# Predictions of a model fitted to DFT for known or invented materials (not simulated directly)

Q: What does ML-r²SCAN+rVV10 give for a (31-2) slab of Ca3CoC4 [#12]?
A: The E_surf is 0.96 J/m^2.

Q: What does ML-r²SCAN+rVV10 give for the (101) surface of CuGa5Te8 [P-42m]?
A: The valence band maximum below the vacuum level is 5.25 eV.

Task: estimate the ML-r²SCAN+rVV10 result for HgZn2S2I2 [#115].
Answer: shear elastic modulus 14.5 GPa

Q: What does ML-r²SCAN+U give for CoCrPtO6 [P42nm]?
A: The heat of formation is -1.25 eV/atom.

Task: estimate the ML model of the study of a defect (r²SCAN+rVV10, against HSE06's band edges) result for interstitial Li in GaP [P63mc] (remark: further charges may be stable).
Answer: defect formation energy for a midgap Fermi level, minimized over the allowed atomic chemical potentials 0.67 eV

Task: estimate the ML-r²SCAN+U+rVV10 result for Na2Mn3Ag2Cl10 [#10].
Answer: shear elastic modulus 12.6 GPa

Q: What does ML-r2SCAN give for BaMg6Cu6 [#71]?
A: The unscreened plasma frequency is 4.57 eV.

Q: What does ML-r²SCAN+rVV10 with HSE06 band edges give for hydrogen in an interstitial position (H_i) in Ca5Bi3F [#140] (under the most favorable growth conditions for the defect) (remark: further charges may be stable)?
A: The defect formation energy at mid-gap is 0.57 eV.

Q: What does ML-r²SCAN+rVV10 with HSE06 band edges give for a missing rubidium atom (VRb) in Rb3ZnSbSe [#160] (remark: further charges may be stable)?
A: The (+1/0) charge transition level above the VBM is 0.18 eV.

Task: estimate the ML-r2SCAN result for PtGeTe [#198].
Answer: average electron effective mass 0.69 m_e

Task: estimate the ML-r²SCAN with HSE06's shift result for As-Te-Ge glass (31 at.% Te and 9 at.% Ge, balance As) (remark: a learned potential made the glass; this method failed a lab check).
Answer: predicted Tauc bandgap Eg 0.69 eV

Q: What does ML-r²SCAN with HSE06's shift give for amorphous Hf48Si44N8 oxide (remark: a learned potential made the glass; this method failed a lab check)?
A: The predicted Tauc bandgap Eg is 5.48 eV.

Q: What does ML-r2SCAN give for the (111) surface of Sr2Pt8As [Amm2]?
A: The work function Φ is 4.27 eV.

Q: What does ML-r2SCAN give for Rb7Si7Te16As2Se [#121]?
A: The static dielectric constant κ is 9.4.

Task: estimate the ML-r2SCAN result for dilithium metasilicate [#36].
Answer: direction-averaged phonon thermal conductivity of the isotopically pure crystal at room temperature from the Boltzmann transport equation with r2SCAN 13.7 W/mK

Task: estimate the ML-r²SCAN and r²SCAN+rVV10 result for Cs2Ca3Ge2S8 [#2].
Answer: electronic dielectric constant 4.11

Task: estimate the ML-RPBE result for the (001) surface of Zr3Cu5 [P4/mmm].
Answer: H adsorption energy (RPBE) -0.43 eV

Task: estimate the ML-r²SCAN+rVV10 result for Sr4CaMg3Bi4H4 [Cm].
Answer: shear elastic modulus 25.8 GPa

Q: What does ML-r2SCAN give for Y3Ti3Ni2Si [#189]?
A: The bulk elastic modulus is 92 GPa.

Task: estimate the ML-r2SCAN result for a neutral missing molybdenum atom (VMo) in Mo5N4 [#160] (under molybdenum-rich conditions).
Answer: defect formation energy 1.36 eV

Task: estimate the ML model of a dielectric-dependent hybrid + spin-orbit coupling result for β-Al1.25Ga0.75O3/β-Al0.5Ga1.5O3 on β-In0.25Ga1.75O3(010) (remark: this method failed a lab check).
Answer: valence band offset of the first layer with respect to the second layer -0.14 eV

Task: estimate the ML-r²SCAN+U result for Tl4Mg8MnTa10PO39 [#1].
Answer: heat of formation -2.86 eV/atom

Q: What does ML-r²SCAN with HSE06 band edges give for a MoP/AlGaN2(000-1) Schottky contact (remark: this method failed a lab check)?
A: The n-type barrier height is 0.61 eV.

Q: What does ML-r²SCAN+rVV10 with HSE06 band edges give for the Al(100)/CuBSe2(101) interface (remark: this method failed a lab check)?
A: The n-type barrier height is 1.57 eV.

Task: estimate the ML-r²SCAN+rVV10 result for SnSe(100) (Pnma) covered by TaO2(100) (remark: this method failed a lab check).
Answer: work of interfacial separation 0.30 J/m^2

Q: What does ML-r²SCAN+rVV10 give for Pm-3n V3Si(110) on Fm-3m PtIn2(110) (remark: this method failed a lab check)?
A: The work of interfacial separation is 3.33 J/m^2.

Task: estimate the ML-r²SCAN+rVV10 with HSE06 band edges result for N on Se's site in HgZn2Se3 [Cc] (in the growth that favours it most) (remark: further charges may be stable).
Answer: defect formation energy at mid-gap 3.15 eV

Task: estimate the ML-r²SCAN+rVV10 result for amorphous C40H22B25Si13 at 2.093 g/cm³ (remark: a learned potential made the glass).
Answer: tensile modulus 169 GPa

Task: estimate the ML-r2SCAN result for the (100) surface of ScAu6Zn5 [Cmmm].
Answer: E_surf 0.97 J/m^2

Task: estimate the ML-r2SCAN result for ScCr6Ge6 [#191].
Answer: predicted E_gap 0.00 eV

Task: estimate the ML-r2SCAN result for a neutral missing silver atom (VAg) in Ag3Zn [#221] (under silver-rich conditions).
Answer: defect formation energy 0.59 eV

Q: What does ML-r2SCAN give for the Ag host with Sr solute at T = 900 K?
A: The ΔG_seg at grain boundaries is -0.83 eV.